UFe₄P₁₂ (uranium iron phosphide) (Pna2₁, orthorhombic) was studied in ML-HSEsol (remark: without LO-TO splitting), where its maximum zone-center phonon frequency (no LO-TO splitting) equals 492 cm⁻¹.

Within ML-r2SCAN, Rb₃Sr₂NbTe₇ (rubidium strontium niobium telluride) (P1̄, triclinic) is found to have a modulus of rigidity of 7.8 GPa.

Within ML-r2SCAN+rVV10, monolayer HfS2 on Y(0001) is found to have an unrelaxed separation energy per unit area of 2.62 J m⁻².

Within ML-HSE06 on a learned potential's paths, K diffusion via vacancies in Rb₂KI₃ (rubidium potassium iodide) (P3̄m1, trigonal) (ion charge: 1, path: the easiest) is found to have a migration energy ΔEm of 0.65 eV.

Within ML-r2SCAN, Ga3Re on amorphous SiO2 (remark: a learned potential made the glass) is found to have an unrelaxed interfacial separation energy per unit area of 0.17 J m⁻².

Within ML-r2SCAN+rVV10, Pmc2₁ AlInN₂(100) [wurtzite (11-20)] on top of P4₂/mnm HfO₂(100), lattice match 2 (remark: this method failed a lab check) is found to have a work of separation W_sep of 2.17 J m⁻².

Within ML-r2SCAN, Ca₂MnCr₄Ga₃NiSn₄ (I4/mmm, tetragonal) is found to have a predicted band gap of 0.00 eV.

monolayer WSi2N4 on Cu3Au(111) was studied in ML-r2SCAN+rVV10 with HSE06 band edges (remark: this method failed a lab check), where its n-type barrier height equals 1.38 eV.

Sc₅CO₅ (C2/m, monoclinic) was studied in ML-r2SCAN, where its electrical resistivity at 300 K equals 22.8 uOhm cm.

BiCoO₃ (bismuth cobalt oxide) (Pnma, orthorhombic) was studied in ML-r2SCAN, where its hole effective mass mp* equals 1.51 m0.

Pd₁₄BiSb (palladium bismuth antimonide) (Amm2, orthorhombic) was studied in ML-r2SCAN, where its ωp equals 3.14 eV.

C24H28Sn2N26 (P-1) was studied in ML-r2SCAN+rVV10, where its modulus of rigidity equals 5.9 GPa.

the Ba₀.₅Ca₀.₅SnO₃/La₀.₅Bi₀.₅LuO₃ interface, strained to LaGaO₃ (001) was studied in an ML model of a dielectric-dependent hybrid with spin–orbit coupling (remark: this method failed a lab check), where its CBM of La₀.₅Bi₀.₅LuO₃ relative to Ba₀.₅Ca₀.₅SnO₃ equals 1.49 eV.

Within ML-r2SCAN+rVV10, the neutral S vacancy in Bi₂Sn₃S₆ (bismuth tin sulfide) (C2/m, monoclinic) (S-rich) is found to have an E_f of 1.61 eV.

Within ML-r2SCAN, Ca₃Ir₄P₄ (calcium iridium phosphide) (Imm2, orthorhombic) is found to have an ωp of 2.57 eV.

Within ML-r2SCAN, non-crystalline Bi₃₅Ti₄Te₆₁ (remark: a learned potential made the glass) is found to have a static relative permittivity εr of 34.2.